Machine-learning estimates for possibly hypothetical materials (not first-principles results)

formula  symmetry  theory  result
Hf-Rh-Co-Ga compound Hf₃RhCo₂Ga₃  P6̄2m  ML-r²SCAN  interband ε2 (3 eV) 19.1
barium chromium nickel selenide Ba₄Cr₃Ni₆Se₁₉  Cm  ML-r²SCAN+rVV10  spin polarisation at Fermi level 33 %